Rough figures, taken from calculations and perturbed at random

Crystal & Space group & System & Method & Remark & Result \\
\hline
monoclinic HfO2 & P21/c & barium substituting for hafnium next to a copper atom at an interstitial site & approximate HSE06 & Ba_Hf–Cu_i(+3) may not be converged; the host may rearrange around Ba_Hf–Cu_i(+3); the host may rearrange around Ba_Hf(+1); a lower state of Ba_Hf(+1) may be missing & Fermi-level-dependent binding energy at the host's own trapped hole's level -0.52 eV \\
4H-SiC & - & extra, interstitial F atom beside O on the C site & approximate HSE06 & - & transition level for +1/0 relative to the VBM 2.41 eV \\